Estimated by a model fitted to DFT

Pm-3m TiRu(110) on P42/mnm MgH2(110); surrogate r2SCAN+rVV10 (remark: this method failed a lab check: work of separation); work of separation W<sub>sep</sub> 2.31 J/m2
PtGe<sub>2</sub>(101) (Pnnm) deposited on Sc<sub>3</sub>InN(100) (Pm-3m); surrogate r2SCAN+rVV10; work of separation W<sub>sep</sub> 3.15 J/m2
Au(111) (Fm-3m) deposited on Ca<sub>2</sub>SiO<sub>4</sub>(010) (Pnma); surrogate r2SCAN+rVV10 (remark: this method failed a lab check: work of separation); work of separation W<sub>sep</sub> 0.7 J/m2
Fm-3m NaI(110) on P42/m PdS(110); surrogate r2SCAN+rVV10; work of separation W<sub>sep</sub> 0.42 J/m2